# Machine-learning estimates (not simulated directly)

CeLi8O6 (R-3); ML-r2SCAN meta-GGA; static εr 12.5
Ag2Ge2O13Sr6 (C2/c); ML-r2SCAN meta-GGA; static εr 14.1
Mn2O18Rh2W3Y3 (P-1); ML-r2SCAN+U and HSE06; static εr 20.7
AuLi3Mg2O6 (C2/m); ML-r2SCAN meta-GGA; static εr 13.4
MnC6N2H4Br2 (P21); ML-r2SCAN+rVV10 and HSE06; static εr 4.57
Al4SiTe4 (I-4); ML-HSEsol; static εr 9.9
TeH12C8O6 (Pm); ML-r2SCAN and r2SCAN+rVV10; static εr 4.83
Al2BaC2 (P-3m1); ML-r2SCAN meta-GGA; static εr 25.2
Ba2IKO6 (Fm-3m); ML-r2SCAN meta-GGA; static εr 14.7
Ba3O6PbZr (P21); ML-r2SCAN meta-GGA; static εr 28.1
BaO7Zn2Zr2 (Imm2); ML-r2SCAN meta-GGA; static εr 24.2
Ca2O7Ta2 (C2/m); ML-HSE06 hybrid DFT; static εr 8.7
KPu2Rb6Se18Tl3Y6 (C2/c); ML-r2SCAN and r2SCAN+rVV10; static εr 15.7
Sr7CaH4N4 (R-3m); ML-r2SCAN meta-GGA; static εr 21.1
sulvanite-type Cu3Se4V; ML-r2SCAN meta-GGA; static εr 8.2
ErFS (P4/nmm); ML-r2SCAN meta-GGA; static εr 15.7
BaGe2HfS7 (Fmm2); ML-r2SCAN meta-GGA; static εr 12.7
perovskite CrDyO3; ML-r2SCAN, with HSE06's ε∞; static εr 15.5
Cr4InLiO8 (F-43m); ML-r2SCAN meta-GGA; static εr 10.0
CsSb(VO4)2 (P-3); ML-r2SCAN meta-GGA; static εr 7.6
Cl4La2S (C2/c); ML-r2SCAN meta-GGA; static εr 13.1
B7GeO23Tm7 (Fmm2); ML-PBEsol+U; static εr 11.9
Ba2NiO3 (Fddd); ML-r2SCAN meta-GGA; static εr 25.0
LiClO4·3H2O (P63mc); ML-r2SCAN+rVV10 and HSE06; static εr 5.05
InPaPb2S6 (P21/c); ML-r2SCAN meta-GGA; static εr 45.0
STe2Zn3 (Cc); ML-r2SCANh; static εr 9.7
PdNiPb2O6 (C2/c); ML-r2SCAN+U, with HSE06's ε∞; static εr 18.9
NbO6ScSr2 (C2/m); ML-r2SCAN meta-GGA; static εr 41.8
CsGdO8W2 (C2/c); ML-r2SCAN and HSE06; static εr 13.1
Cs3IO (P63/mmc); ML-r2SCAN and r2SCAN+rVV10; static εr 8.6
CdNbO3F (P21/m); ML-r2SCAN meta-GGA; static εr 16.0
Hg3Fe4(PS4)6 (P-1); ML-r2SCAN+U and HSE06; static εr 9.8